monolayer WSSe (Se side down) on Ca2N by ML-r2SCAN+rVV10 with HSE06 band edges (remark: this method failed a lab check) => electron barrier 0.48 eV
Ti(0001)/1L-MoS$_2$ by ML-r2SCAN+rVV10 with HSE06 band edges (remark: this method failed a lab check) => electron barrier 0.88 eV
Rh(111)/1L-ZrNCl by ML-r2SCAN+rVV10 with HSE06 band edges (remark: this method failed a lab check) => electron barrier 0.25 eV
Ru(10$\bar{1}$0)/1L-Bi$_2$Se$_3$ by ML-r2SCAN+rVV10 with HSE06 band edges (remark: this method failed a lab check) => electron barrier -0.45 eV
Sc(0001)/1L-GaS by ML-r2SCAN+rVV10 with HSE06 band edges (remark: this method failed a lab check) => electron barrier 1.62 eV
Ag(100)/1L-GaS by ML-r2SCAN+rVV10 with HSE06 band edges (remark: this method failed a lab check) => electron barrier 0.45 eV
monolayer GaSe on PtTe by ML-r2SCAN+rVV10 with HSE06 band edges (remark: this method failed a lab check) => electron barrier 1.36 eV
Tl(0001)/1L-h-BN by ML-r2SCAN+rVV10 with HSE06 band edges (remark: this method failed a lab check) => electron barrier 2.17 eV